According to ML-r2SCAN+rVV10 and HSE06, Gd2Cl3 (gadolinium sesquichloride) in C2/m has an electronic permittivity of 6.37.